compound & space group & system & method & result \\
\hline
SnBrF & P21/m & - & ML-r2SCAN+rVV10 shifted to the HSE06 gap & optical anisotropy Δn (589 nm) 0.29 \\
Pd5Cu2Fe5 & P4/mmm & - & ML-r2SCAN meta-GGA & ferromagnetic stabilization energy relative to the lowest competing magnetic order 11 meV per magnetic atom \\
In5LiCs4TeI8 & P21/c & - & ML-r2SCAN+rVV10 & density of states effective mass for electrons 0.93 m_0 \\
CaZnSn2Te4 & I-4m2 & at 300 K & ML-r2SCAN+rVV10 & heat-capacity-weighted anharmonic linewidth-to-frequency ratio in percent 5.96 \\
NaSiB6 & Cmce & - & ML-r2SCAN meta-GGA & phonon free energy at 100 K 107.8 meV/atom \\
AuTbS2 & P212121 & at 300 K & ML-r2SCAN meta-GGA & four-phonon scattering as a percentage of all scattering of heat-carrying phonons 15.0 \\
Rh3Nb2ZnSb3 & Cc & - & ML-r2SCAN with spin–orbit coupling & spin-orbit-induced spin splitting in the conduction band 0.1 meV \\
FeCa2S3 & P-3m1 & - & ML-r2SCAN shifted to the HSE06 gap & n⊥c (λ = 589 nm) 2.42 \\
Pd2GdCe2F15 & P-31c & - & ML-r2SCAN meta-GGA & c-axis hole effective mass 11.8 m_0 \\
Ti3Ta2B6 & Cmmm & - & ML-r2SCAN meta-GGA & stiffness coefficient c66 224.9 GPa \\
RbMgAs & P4/nmm & - & ML-r2SCAN shifted to the HSE06 gap & long-wavelength Δn 0.059 \\
SrZnMnF6 & P312 & - & ML-r2SCAN+U & transverse wave speed cT 2.44 km s⁻¹ \\
Y3AsP2S12 & P2 & - & ML-HSE06 hybrid DFT & below-gap reflectance 0.160 \\
Sm5Gd11O24 & Pc & - & ML-r2SCAN and HSE06 & highest electromechanical coupling constant K² (thickness mode) 0.09 % \\
Th5RuZn4 & P4/mmm & - & ML-r2SCAN meta-GGA & incompressibility K 85 GPa \\
Li6SrPb2O6 & Pc & - & ML-r2SCAN shifted to the HSE06 gap & long-wavelength refractive index 2.05 \\
Ni4Cu2Ir2Y3 & C2/m & - & ML-r2SCAN meta-GGA & L* (CIELAB colour) 80.8 \\
GaPdMg4 & I422 & - & ML-r2SCAN meta-GGA & electrical resistivity times electron MFP 13.2 ×10⁻¹⁶ Ω m² \\
IrCoSrO6 & P312 & at 300 K & ML-r2SCAN meta-GGA & ω at 90% κph accumulation 171 cm-1 \\
Co6Na5O5F13 & P-62m & - & ML-r2SCAN+U & stiffness coefficient c13 48 GPa \\
In8Zr3Sc3 & C2/m & - & ML-r2SCAN meta-GGA & imaginary dielectric function ε2(633 nm) 20.2 \\
Mn4Na8RbK3O16 & P2/m & - & ML-r2SCAN+U shifted to the HSE06 gap & photon energy hν at the 10 per micron onset of direct absorption 3.82 eV \\
Mn3Au & Pm-3m & - & ML-r2SCAN meta-GGA & phonon free energy at 200 K 3.2 meV/atom \\
Pt3Ru4Mn4Ti4Y & P42/nnm & - & ML-r2SCAN meta-GGA & interband imaginary permittivity ε″ at 0.5 eV 51 \\